Surrogate-model predictions

Calculations on Pm-3m Ti3AlN(111) on Pm-3m PdCu3(111) with surrogate r²SCAN+rVV10 yield a work of separation (WoS) of 3.87 J/m2.

With surrogate r²SCAN+rVV10, we obtain for a marcasite-type NiSb2(110)/cubic NaCl(100) stack (remark: this method failed a lab check: work of separation) a work of separation (WoS) of 0.27 J/m2.

With surrogate r²SCAN+rVV10, we obtain for P63/mmc Hf(10-11) on P42/mnm SnO2(101) (remark: this method failed a lab check: work of separation) a work of separation (WoS) of 6.1 J/m2.

Calculations on a rhombohedral MoB2(10-11)/orthorhombic ScGe(111) stack with surrogate r²SCAN+rVV10 yield a work of separation (WoS) of 2.97 J/m2.

With surrogate r²SCAN+rVV10, we obtain for a CuAu-type NbIr(101)/hexagonal BaAg5(11-21) stack a work of separation (WoS) of 2.33 J/m2.

With surrogate r²SCAN+rVV10, we obtain for a trigonal Ni2In3(0001)/orthorhombic SrGa2Te4(010) stack (remark: this method failed a lab check: work of separation) a work of separation (WoS) of 0.64 J/m2.

With surrogate r²SCAN+rVV10, we obtain for a tetragonal MoSi2(001)/sillenite-type Bi12SiO20(100) stack (remark: this method failed a lab check: work of separation) a work of separation (WoS) of 1.69 J/m2.

With surrogate r²SCAN+rVV10, we obtain for a FeB-type TiB(001)/hexagonal Ru(10-10) stack a work of separation (WoS) of 5.35 J/m2.

With surrogate r²SCAN+rVV10, we obtain for Fm-3m La(100) on P6/mmm YGa2(0001) a work of separation (WoS) of 2.89 J/m2.

With surrogate r²SCAN+rVV10, we obtain for P4/mbm Ta3B2(110) on I-42d SiO2(101) (remark: this method failed a lab check: work of separation) a work of separation (WoS) of 2.89 J/m2.

With surrogate r²SCAN+rVV10, we obtain for a monoclinic ZrTe3(001)/rhombohedral LiCoO2(10-14) stack (remark: this method failed a lab check: work of separation) a work of separation (WoS) of 0.45 J/m2.

Calculations on a trigonal TiSe2(0001)/rhombohedral Sr3P2O8(01-12) stack with surrogate r²SCAN+rVV10 (remark: this method failed a lab check: work of separation) yield a work of separation (WoS) of 0.28 J/m2.

With surrogate r²SCAN+rVV10, we obtain for a Ga(010) coating on HfO2(101) (tetragonal zirconia type) (remark: this method failed a lab check: a work of adhesion's change between two substrates) an interfacial cleavage energy of 0.75 J/m2.

With surrogate r²SCAN+rVV10, we obtain for I4/mcm Mo2B(001) on Pnma ZrPtGe(101) a work of separation (WoS) of 4.15 J/m2.

With surrogate r²SCAN+rVV10, we obtain for an orthorhombic NbB(111)/fcc Cu(111) stack a work of separation (WoS) of 3.61 J/m2.

With surrogate r²SCAN+rVV10, we obtain for a tetragonal TaRu(101)/full-Heusler Co2MnSn(100) stack a work of separation (WoS) of 4.8 J/m2.

With surrogate r²SCAN+rVV10, we obtain for a hexagonal Co(0001)/rutile-type RuO2(101) stack a work of separation (WoS) of 3.02 J/m2.

Calculations on Fm-3m CoSi2(110) on P42/mnm MgH2(100) with surrogate r²SCAN+rVV10 (remark: this method failed a lab check: work of separation) yield a work of separation (WoS) of 1.68 J/m2.

Calculations on an orthorhombic Mg2SiO4(010)/cubic BAs(110) stack with surrogate r²SCAN+rVV10 yield a work of separation (WoS) of 1.35 J/m2.

With surrogate r²SCAN+rVV10, we obtain for P-31c Ti3O(0001) on Fm-3m ThO2(111) (remark: this method failed a lab check: work of separation) a work of separation (WoS) of 2.08 J/m2.

With surrogate r²SCAN+rVV10, we obtain for a TiO2(110) (P42/mnm)/loellingite FeAs2(010) stack a work of separation (WoS) of 0.43 J/m2.

With surrogate r²SCAN+rVV10, we obtain for a cubic CaSe(100)/hexagonal SrCuAs(10-10) stack a work of separation (WoS) of 0.84 J/m2.

Calculations on a tetragonal Ti2N(110)/ζ-Fe2N-type W2C(101) stack with surrogate r²SCAN+rVV10 yield a work of separation (WoS) of 6.43 J/m2.

With surrogate r²SCAN+rVV10, we obtain for a V(110) coating on C49-structured HfSi2(101) (remark: this method has passed no lab check, and failed one on pairs that react) an interfacial cleavage energy of 3.94 J/m2.